These calculated values have been blurred a little, so none is exact

We ran approximate HSE06 on N on P's site next to Te on P's site in zinc-blende GaP [F-43m] and found that its association energy for neutral defects (positive = bound) is 0.23 eV. When Hf on In's site next to N on O's site in bixbyite In2O3 [Ia-3] is calculated with approximate HSE06 (remark: Hf_In–N_O(+3) has rearranged away from the named sites), the (2+/3+) CTL above the VBM is 0.78 eV. When a pair made of F at an interstitial site and substitutional B on the Ga site in GaN is calculated with approximate HSE06 (remark: B_Ga–F_i can rearrange into a lower defect), the (−/0) CTL above the VBM is 1.72 eV. We ran approximate HSE06 on As migration by the interstitial mechanism in BN [F-43m] (zinc-blende, charge -1) and found that its barrier to long-range migration in three dimensions is 6.31 eV. When a pair made of a N monovacancy and substitutional C on the N site in AlN is calculated with approximate HSE06 (remark: at or just beyond a band edge in HSE06), the (3−/2−) CTL above the VBM is 5.77 eV. When a pair made of an O monovacancy and substitutional C on the O site in o-HfO2 [Pca2_1, #29] is calculated with approximate HSE06, the (0/2+) CTL above the VBM is 2.6 eV. We ran approximate HSE06 on Ca interstitial migration in β-Si3N4 [P6_3/m, #176] (q = +2) and found that its migration barrier height along [0 0 1] is 0.21 eV. We ran approximate HSE06 on a pair made of H at an interstitial site and a C monovacancy in 3C-SiC and found that its association energy for V(C) (q = +2) + H(i) (q = -1) → (V(C)–H(i)) (q = +1) (positive = bound) is 2.02 eV. When vacancy-mediated In diffusion on the Sc sublattice in bixbyite Sc2O3 [Ia-3, #206] (q = -3) is calculated with approximate HSE06, the barrier to long-range migration in three dimensions is 2.81 eV. When a pair made of substitutional Zn on the Sn site and substitutional Ta on the Sn site in rutile SnO2 is calculated with approximate HSE06, the (0/+) CTL below the CBM is 2.72 eV. When a pair made of Li at an interstitial site and substitutional C on the Si site in alpha-quartz SiO2 [P3_221, #154] is calculated with approximate HSE06 (remark: C_Si–Li_i can rearrange into a lower defect), the association energy for C(Si) (q = 0) + Li(i) (q = +1) → (C(Si)–Li(i)) (q = +1) (positive = bound) is -0.35 eV. When Mo interstitial migration in rutile GeO2 [P4_2/mnm, #136] (q = +5, unpaired electrons: 1) is calculated with approximate r²SCAN (remark: r2SCAN's barrier changed by +0.49 eV from the smaller supercell to the larger, so it may not be converged in the cell's size), the migration barrier height along [0 1 0] is 2.41 eV. We ran approximate HSE06 on a S-vacancy complex in diamond (C) and found that its (−/0) CTL above the VBM is 3.4 eV. When a pair made of substitutional C on the As site and substitutional C on the As site in zinc-blende BAs is calculated with approximate HSE06, the (2−/0) CTL above the VBM is 0.42 eV. We ran approximate HSE06 on interstitial O next to interstitial O in beta-Ga2O3 [C2/m] and found that its association energy for O(i) (q = +1) + O(i) (q = +1) → (O(i)–O(i)) (q = +2) (positive = bound) is 0.4 eV. When W migration by the vacancy mechanism in CoSi2 [Fm-3m] (fluorite-type, on Co's site, paired with a vacancy of Co) is calculated with approximate r²SCAN, the barrier to long-range migration in three dimensions is 2.62 eV. We ran approximate HSE06 on a pair made of Te on a lattice site and Ge on a lattice site in Si and found that its (0/+) CTL above the VBM is 0.66 eV. When Al migration by the interstitial mechanism in YF3 [Pnma] (orthorhombic, charge +1) is calculated with approximate r²SCAN, the migration barrier height along [0 1 0] is 0.96 eV. When a pair made of substitutional Mg on the In site and substitutional C on the P site in InP is calculated with approximate HSE06, the association energy for C(P) (q = -1) + Mg(In) (q = -1) → (C(P)–Mg(In)) (q = -2) (positive = bound) is -0.29 eV. We ran approximate r²SCAN on In interstitial migration in AlAs (q = +3) and found that its barrier to long-range migration in three dimensions is 1.18 eV. We ran approximate HSE06 on a pair made of substitutional N on the O site and substitutional N on the O site in hexagonal La2O3 (remark: N_O–N_O(+4) may not be converged; a level of N_O–N_O may be missing) and found that its (3+/4+) CTL above the VBM is 1.97 eV. We ran approximate HSE06 on O vacancy in rhombohedral LaAlO3 [R-3c] and found that its (0/+) CTL above the VBM is 4.03 eV. When a pair made of substitutional N on the O site and substitutional Li on the Zn site in ZnO is calculated with approximate HSE06 (remark: the host may rearrange around Li_Zn–N_O(+2)), the (−/2+) CTL below the CBM is 1.67 eV. When a pair made of a Te monovacancy and substitutional Cl on the Te site in CdTe is calculated with approximate HSE06 (remark: the host may rearrange around Cl_Te–v_Te(+1)), the association energy for EF at midgap (positive = bound) is -0.86 eV. We ran approximate HSE06 on a pair made of a Si monovacancy and substitutional B on the Si site in zinc-blende Si0.5Ge0.5 (ordered arrangement of the alloy atoms) (remark: B_Si–v_Si(+1) can rearrange into a lower defect; B_Si–v_Si can rearrange into a lower defect) and found that its (0/+) CTL above the VBM is -0.11 eV. When a pair made of substitutional P on the Si site and substitutional B on the Si site in zircon-type HfSiO4 is calculated with approximate HSE06 (remark: some electrons of B_Si–P_Si(-4) may be the host's own; B_Si–P_Si(-4) may not be converged; some electrons of P_Si(-3) may be the host's own), the association energy for B(Si) (q = -1) + P(Si) (q = -3) → (B(Si)–P(Si)) (q = -4) (positive = bound) is -0.4 eV. When Ag interstitial migration in bulk 2H-WSe2 [P6_3/mmc, #194] (q = +1) is calculated with approximate r²SCAN, the migration barrier within the (0 0 1) plane is 0.88 eV. When a pair made of substitutional Zr on the Y site and substitutional Hf on the Y site in cubic Y2O3 [Ia-3, #206] is calculated with approximate HSE06, the association energy for neutral defects (positive = bound) is 0.75 eV. We ran approximate HSE06 on a pair made of a Ga monovacancy and substitutional W on the In site in InGaZnO4 [P2/m, #10] (ordered arrangement of the alloy atoms) (remark: W_In–v_Ga(0) can rearrange into a lower defect; W_In–v_Ga can rearrange into a lower defect) and found that its (0/+) CTL above the VBM is 0.5 eV. We ran approximate r²SCAN on Ta interstitial migration in orthorhombic Si2N2O [Cmc2_1, #36] (q = +2, unpaired electrons: 3) and found that its migration barrier height along [0 0 1] is 0.81 eV. We ran approximate HSE06 on K migration by the interstitial mechanism in Al2O3 [C2/m] (θ-phase, charge +1) and found that its migration barrier height along [0 1 0] is 0.88 eV. When a pair made of a Zr monovacancy and substitutional Nb on the Zr site in m-ZrO2 is calculated with approximate HSE06 (remark: the host may rearrange around Nb_Zr–v_Zr(0)), the (3−/0) CTL above the VBM is 1.84 eV.